| Compound | Space group | Functional | Strongest infrared line's intensity [km/mol] |
|---|---|---|---|
| Sr₂ZnSbP | P2₁/m | ML-r²SCAN+rVV10 and r²SCAN | 551 |